Estimates for ideal, clean interfaces

V(110) on top of NaI(100) by ML-predicted r²SCAN+rVV10 (remark: this method failed a lab check: work of separation) => separation work 0.56 J/m^2
interface between Ce(111) and β-YF3-type YF3(111) by ML-predicted r²SCAN+rVV10 (remark: this method failed a lab check: a work of adhesion's change between two substrates) => ideal work of separation (W_sep) 1.09 J/m^2
hexagonal MoTe2(0001) on top of RuAs2(010) by ML-predicted r²SCAN+rVV10 => separation work 0.45 J/m^2
MgAl2O4(100) on top of Cs2Se3(010) by ML-predicted r²SCAN+rVV10 => separation work 0.65 J/m^2
I41/a BaMoO4(001) on P4/nmm LaOF(100) by ML-predicted r²SCAN+rVV10 => separation work 0.58 J/m^2
P6/mmm YCu5(11-21) on P63/mmc BaAgSb(11-20) by ML-predicted r²SCAN+rVV10 (remark: this method failed a lab check: work of separation) => separation work 1.66 J/m^2
SrTe(100) on top of KF(100) by ML-predicted r²SCAN+rVV10 => separation work 0.33 J/m^2
Fe2B(101) on top of Sr4P2O(110) by ML-predicted r²SCAN+rVV10 (remark: this method failed a lab check: work of separation) => separation work 1.08 J/m^2
Pm-3m LuPd(111) on P-3m1 PtTe2(0001) by ML-predicted r²SCAN+rVV10 => separation work 1.8 J/m^2
A15 W(111) on top of LaH2(111) by ML-predicted r²SCAN+rVV10 => separation work 3.15 J/m^2
CaGeN2(001) on top of Cu2ZnSnS4(001) by ML-predicted r²SCAN+rVV10 => separation work 1.52 J/m^2
PdHg(111) on top of RbSmS2(10-11) by ML-predicted r²SCAN+rVV10 (remark: this method failed a lab check: work of separation) => separation work 0.84 J/m^2
cubic TaN(100) on top of Nb2B3(111) by ML-predicted r²SCAN+rVV10 => separation work 3.36 J/m^2
Cu(001) on TiC(001) (rock salt structure) by ML-predicted r²SCAN+rVV10 (remark: this method has passed no lab check, and failed one on pairs that react) => ideal work of separation (W_sep) 2.43 J/m^2
Fe(100) on top of LaMg3(100) by ML-predicted r²SCAN+rVV10 => separation work 2.67 J/m^2
Zr(0001) on LiTaO3(10−10) (lithium niobate structure) by ML-predicted r²SCAN+rVV10 (remark: this method failed a lab check: a work of adhesion's change between two substrates) => ideal work of separation (W_sep) 2.32 J/m^2
hexagonal YSi2(10-11) on top of Ir(110) by ML-predicted r²SCAN+rVV10 => separation work 4.69 J/m^2
P6/mmm LaCu2(10-11) on Pnma NdRhO3(001) by ML-predicted r²SCAN+rVV10 (remark: this method failed a lab check: work of separation) => separation work 3.23 J/m^2
Fm-3m NiSi2(111) on P4/mmm MnPt(110) by ML-predicted r²SCAN+rVV10 => separation work 3.19 J/m^2
t-HfO2(100) on top of Rb2TeCl6(100) by ML-predicted r²SCAN+rVV10 => separation work 0.31 J/m^2
Au(100) on top of CuScO2(11-22) by ML-predicted r²SCAN+rVV10 (remark: this method failed a lab check: work of separation) => separation work 1.38 J/m^2
HfC(100) on top of CaMg2Sb2(0001) by ML-predicted r²SCAN+rVV10 (remark: this method failed a lab check: work of separation) => separation work 0.92 J/m^2
Lu(0001) on top of Cu2SiS3(010) by ML-predicted r²SCAN+rVV10 (remark: this method failed a lab check: work of separation) => separation work 2.76 J/m^2
R-3m RbErO2(10-14) on I41/a SrWO4(112) by ML-predicted r²SCAN+rVV10 => separation work 0.88 J/m^2